Crystal & Method & Remark & Unrelaxed work of separation [J m⁻²] \\
\hline
Cr3Ir on amorphous ZrO2 & ML-r2SCAN meta-GGA & a learned potential made the glass & 3.1 \\
amorphous Al$_2$O$_3$/largely disordered Y$_3$Mo interface, with 4.5 O/nm² at the interface & ML-r2SCAN meta-GGA & a learned potential made the glass & 3.6 \\
amorphous SiO$_2$/TiHf interface & ML-r2SCAN meta-GGA & a learned potential made the glass & 3.5 \\
crystalline HfMoC2 on amorphous SiO2 & ML-r2SCAN meta-GGA & a learned potential made the glass & 1.0 \\
amorphous HfO$_2$/Hf$_3$Ca interface, with 2 O/nm² at the interface & ML-r2SCAN meta-GGA & a learned potential made the glass & 3.4 \\
crystalline NiRu on amorphous ZrO2 with 2 O/nm² between them & ML-r2SCAN meta-GGA & a learned potential made the glass & 2.0 \\
SnSi on amorphous HfSiO4 & ML-r2SCAN meta-GGA & a learned potential made the glass & 0.6 \\
Os3Hf on amorphous ZrO2 & ML-r2SCAN meta-GGA & a learned potential made the glass & 3.5 \\
amorphous HfO$_2$/Mg$_3$Zr interface & ML-r2SCAN meta-GGA & a learned potential made the glass & 1.9 \\
largely disordered Zn3Ca on amorphous Al2O3 with 2 O/nm² between them & ML-r2SCAN meta-GGA & a learned potential made the glass & 2.5 \\
amorphous ZrO$_2$/crystalline Zr$_3$HfCa$_4$ interface & ML-r2SCAN meta-GGA & a learned potential made the glass & 3.8 \\
largely disordered AlLu on amorphous ZrO2 & ML-r2SCAN meta-GGA & a learned potential made the glass & 4.2 \\
amorphous ZrO$_2$/crystalline NiRu interface & ML-r2SCAN meta-GGA & a learned potential made the glass & 1.7 \\
amorphous ZrO$_2$/W$_3$Si interface, with 7 O/nm² at the interface & ML-r2SCAN meta-GGA & a learned potential made the glass & 2.8 \\
largely disordered PtTi on amorphous Al2O3 with 2 O/nm² between them & ML-r2SCAN meta-GGA & a learned potential made the glass & 3.3 \\
amorphous HfO$_2$/BiSr interface & ML-r2SCAN meta-GGA & a learned potential made the glass & 1.9 \\
amorphous HfSiO$_4$/crystalline WN interface & ML-r2SCAN meta-GGA & a learned potential made the glass & 1.4 \\
amorphous HfO$_2$/W$_3$Be interface & ML-r2SCAN meta-GGA & a learned potential made the glass & 3.0 \\
AlTa on amorphous ZrO2 with 4.5 O/nm² between them & ML-r2SCAN meta-GGA & a learned potential made the glass & 3.2 \\
amorphous HfO$_2$/Pt$_3$Bi interface & ML-r2SCAN meta-GGA & a learned potential made the glass & 0.6 \\
amorphous HfO$_2$/crystalline W$_3$Ag interface & ML-r2SCAN meta-GGA & a learned potential made the glass & 2.5 \\
amorphous Al$_2$O$_3$/Pt$_3$Pb interface & ML-r2SCAN meta-GGA & a learned potential made the glass & 0.6 \\
Tc on amorphous Al2O3 & ML-r2SCAN meta-GGA & a learned potential made the glass & 2.2 \\
CaCo on amorphous HfO2 & ML-r2SCAN meta-GGA & a learned potential made the glass & 2.6 \\